Surrogate-model predictions

{"compound": "V3Sb(100) deposited on polar orthorhombic ZrO2(110)", "method": "ML-predicted r²SCAN+rVV10", "remark": "this method failed a lab check: work of separation", "work of separation W_sep [J m⁻²]": 2.6}
{"compound": "W2C(101) deposited on Pr2O2S(0001)", "method": "ML-predicted r²SCAN+rVV10", "remark": "this method failed a lab check: work of separation", "work of separation W_sep [J m⁻²]": 2.1}
{"compound": "P21/m TaSe3(10-1) on P42/nmc ZrO2(101)", "method": "ML-predicted r²SCAN+rVV10", "remark": "this method failed a lab check: work of separation", "work of separation W_sep [J m⁻²]": 0.3}
{"compound": "Ti(0001) deposited on CaSb2O6(11-20)", "method": "ML-predicted r²SCAN+rVV10", "remark": "this method failed a lab check: work of separation", "work of separation W_sep [J m⁻²]": 5.8}